Machine-learning estimates, not calculations

Compound & Space group & System & Method & Remark & Result \\
\hline
monoclinic zirconium oxide & - & Cl–Ga defect pair (Cl$_{\mathrm{O}}$–Ga$_{\mathrm{O}}$) & ML-predicted HSE06 & shallow levels aren't counted & trap level E$_{t}$ − E$_{v}$ (3-/2-) 5.16 eV \\
diamond cubic Si & Fd-3m & Ca on Si's site next to Sn on Si's site & ML-predicted HSE06 & shallow levels aren't counted & trap level E$_{t}$ − E$_{v}$ (2-/-) 1.11 eV \\
tetragonal stannous oxide & - & Be–H defect pair (Be$_{\mathrm{i}}$–H$_{\mathrm{i}}$) & surrogate HSE06 & - & binding energy E$_{b}$ (> 0 is attractive) for n-type limit, E$_{F}$ = E$_{c}$ -0.08 eV \\
rhombohedral yttrium oxyfluoride & - & Si diffusing interstitially, neutral & surrogate r²SCAN & - & migration barrier 1.42 eV \\
rutile SnO2 & P42/mnm & vacancy of Sn next to interstitial Mn & ML-estimated HSE06 & shallow levels aren't counted & trap level E$_{t}$ − E$_{v}$ (2-/-) 2.76 eV \\
cubic indium sesquioxide & - & Si–F defect pair (Si$_{\mathrm{O}}$–F$_{\mathrm{i}}$) & estimated HSE06 & - & binding energy E$_{b}$ (> 0 is attractive) for (Si$_{\mathrm{O}}$-F$_{\mathrm{i}}$)′ from Si$_{\mathrm{O}}^{×}$ + F$_{\mathrm{i}}$′ 0.8 eV \\
β-Ga2O3 & C2/m & Al on Ga's site next to C on Ga's site & ML-HSE06 & - & binding energy E$_{b}$ (> 0 is attractive) for (Al$_{\mathrm{Ga}}$-C$_{\mathrm{Ga}}$)$^{••}$ from Al$_{\mathrm{Ga}}^{×}$ + C$_{\mathrm{Ga}}^{••}$ 0.06 eV \\
TiO2 & P42/mnm & Co migration by the interstitial mechanism, rutile, charge +2 & estimated r²SCAN & - & migration barrier 0.64 eV \\